Estimated by a model fitted to DFT

wurtzite GaN in P63mc, vacancy of N next to interstitial F
functional: ML-HSE06
remark: shallow levels aren't counted
transition level above valence band (+2/0): 1.19 eV

HZO (HfZrO4) in Pc, monoclinic, (O_i + Mn_i) complex, atomically ordered alloy
functional: ML-predicted HSE06
remark: shallow levels aren't counted
transition level above valence band (-2/-3): 4.69 eV

beta-Ga2O3 in C2/m, Nb on Ga's site next to interstitial Li
functional: ML-predicted HSE06
remark: shallow levels aren't counted
transition level above valence band (+2/+1): 3.15 eV

bixbyite In2O3 in Ia-3, Mo on In's site next to a vacancy of O
functional: surrogate HSE06
remark: shallow levels aren't counted
transition level above valence band (+4/+3): 1.62 eV

4H-silicon carbide in P6_3mc, hexagonal, (Co_i + P_C) complex
functional: ML-HSE06
remark: shallow levels aren't counted
transition level above valence band (+3/+2): 0.04 eV

monoclinic hafnium oxide, (N_O + N_O) complex
functional: ML-estimated HSE06
remark: shallow levels aren't counted
transition level above valence band (+6/+4): 0.49 eV

periclase (magnesium oxide), (Nb_Mg + La_Mg) complex
functional: ML-predicted HSE06
remark: shallow levels aren't counted
transition level above valence band (+4/+3): 2.12 eV

alpha-Al2O3 in R-3c, Be on Al's site next to F on O's site
functional: ML-predicted HSE06
remark: shallow levels aren't counted
transition level above valence band (+2/+1): 0.39 eV

IGZO (InGaZnO4) in P2/m, monoclinic, (Zn_O + Cd_Zn) complex, atomically ordered alloy
functional: ML-predicted HSE06
remark: shallow levels aren't counted
transition level above valence band (+4/+2): 1.17 eV

β-silicon nitride in P6_3/m, hexagonal, (O_N + Fe_Si) complex
functional: ML-estimated HSE06
remark: shallow levels aren't counted
transition level above valence band (0/-1): 2.77 eV

cubic Sc2O3 in Ia-3, Al on Sc's site next to interstitial Fe
functional: estimated HSE06
remark: shallow levels aren't counted
transition level above valence band (+2/+1): 2.65 eV

α-quartz silica in P3_221, trigonal, (Li_i + P_Si) complex
functional: surrogate HSE06
remark: shallow levels aren't counted
transition level above valence band (+2/0): 4.31 eV

antiferrodistortive strontium titanate, (B_Sr + As_O) complex
functional: estimated HSE06
remark: shallow levels aren't counted
transition level above valence band (+8/+6): 0.71 eV

zinc-blende indium phosphide, (Sc_In + Na_In) complex
functional: ML-predicted HSE06
remark: shallow levels aren't counted
transition level above valence band (-1/-2): 0.42 eV

zinc-blende SiGe, (Cu_Ge + Au_Ge) complex, atomically ordered alloy
functional: surrogate HSE06
remark: shallow levels aren't counted
transition level above valence band (-2/-3): 1.02 eV

rutile GeO2 in P42/mnm, C on O's site next to Ga on O's site
functional: ML-HSE06
remark: shallow levels aren't counted
transition level above valence band (+5/+3): 0.72 eV

c-boron nitride, (Cr_i + Hf_B) complex
functional: ML-HSE06
remark: shallow levels aren't counted
transition level above valence band (+1/0): 4.22 eV

diamond cubic Si in Fd-3m, Ga on Si's site next to Pd on Si's site
functional: ML-HSE06
remark: shallow levels aren't counted
transition level above valence band (+1/0): 0.45 eV

disilicon dinitride oxide (Si2N2O) in Cmc2_1, orthorhombic, (O_N + Mg_Si) complex
functional: ML-estimated HSE06
remark: shallow levels aren't counted
transition level above valence band (-1/-3): 6.35 eV

wurtzite aluminum nitride in P6_3mc, hexagonal, (Nb_Al + B_Al) complex
functional: ML-estimated HSE06
remark: shallow levels aren't counted
transition level above valence band (-1/-2): 5.47 eV

monoclinic zirconia in P2_1/c, monoclinic, (Te_O + Cl_O) complex
functional: ML-predicted HSE06
remark: shallow levels aren't counted
transition level above valence band (+1/0): 4.77 eV

CuAu-I ordered GaInAs2 in P-4m2, tetragonal, (Sb_Ga + I_As) complex, atomically ordered alloy
functional: estimated HSE06
remark: shallow levels aren't counted
transition level above valence band (+2/+1): 0.47 eV

hexagonal lanthanum oxide in P-3m1, trigonal, (Co_i + v_O) complex
functional: ML-predicted HSE06
remark: shallow levels aren't counted
transition level above valence band (+3/+2): 3.57 eV

anatase (titanium dioxide), (Re_Ti + Al_Ti) complex
functional: ML-HSE06
remark: shallow levels aren't counted
transition level above valence band (+1/0): 3.18 eV